Estimates from a network trained on simulations.

With ML-HSE06, we obtain for the rubidium aluminum chromium oxide Rb12AlCrO6 in I41md, no. 109 a predicted band gap of 0.05 eV.

Calculations on the scandium zirconium niobium oxide ScZrNbO6 in P-31c, no. 163 with ML-PBE0 yield a static permittivity of 47.0.

Calculations on La2Ba3Si2GeO12 in Pbcn, no. 60 with ML-r²SCAN yield a static permittivity of 14.6.

Calculations on Cd2BeEu6Sb2O17 in P-3m1, no. 164 (absolute temperature 300 K) with ML-r²SCAN yield an isotopically pure lattice thermal conductivity of 3.3 W/(m K).

Calculations on W at infinite dilution in Ge in P63/mmc, no. 194 with ML-r2SCAN+rVV10 yield a heat of solution from its element of 2.65 eV.

With ML-r2SCAN+rVV10, we obtain for orthorhombic GdScO3 (001) on top of cubic PbTiO3 (110) (remark: this method failed a lab check) a work of separation of 2.99 J/m².

Calculations on the interface between AlSc and SiO2 with ML-r²SCAN (remark: a learned potential made the glass; this method failed a lab check) yield an effective work function of 3.51 eV.

Calculations on the rubidium silver arsenide Rb3Ag3As2 in R-3m, no. 166 with ML-r²SCAN yield an electronic permittivity by r2SCAN of 6.90.

With ML-r²SCAN, we obtain for the (001) face of gold osmium silicide Au2OsSi in P4/mmm, no. 123 an adsorption energy of H by r2SCAN of -0.14 eV.

With ML-r²SCAN, we obtain for the interface between largely disordered ScV and ZrO2, interfacial oxygen 4.5 nm⁻² (remark: a learned potential made the glass) a unrelaxed work of separation of 4.47 J/m².

With ML-r²SCAN, we obtain for the indium aluminum fluoride InAl2F9 in P-3c1, no. 165 a hole mass of 7.9 m_e.

Calculations on the point defect Eu_Na in potassium sodium gallium antimonide K6Na3GaSb4 in P63/mmc, no. 194 (in the growth limit that most favours this defect) with ML-r2SCAN+rVV10 with HSE06 band edges (remark: further charges may be stable) yield a formation energy with Fermi level in mid gap of 0.31 eV.

With ML-r²SCAN, we obtain for a-Fe–Zn–B (63 at.% Fe, 10 at.% Zn and 27 at.% B) (remark: a learned potential made the glass) a density of 7.21 g/cm³.

With ML-r2SCAN with HSE06 band edges, we obtain for the point defect Li_Sr in strontium rhodium tantalum oxide Sr4RhTaO8 in Cmmm, no. 65 (remark: further charges may be stable) a transition level above valence band (0/-1) of 0.80 eV.

Calculations on Yb3Ge5 on GaSb(110) with ML-r2SCAN with HSE06 band edges (remark: this method failed a lab check) yield an electron barrier of 0.28 eV.

With ML-r2SCAN+U and HSE06, we obtain for Al2MnTeO8 in Cmmm, no. 65 a static permittivity of 12.6.